Estimated by a model fitted to DFT

surrogate hybrid DFT (HSE06) gives Ni in an interstitial position adjacent to Fe substituting for Hf in m-HfO2 (remark: shallow levels aren't counted) a trap level E_t − E_v (+/2+) of 1.3 eV.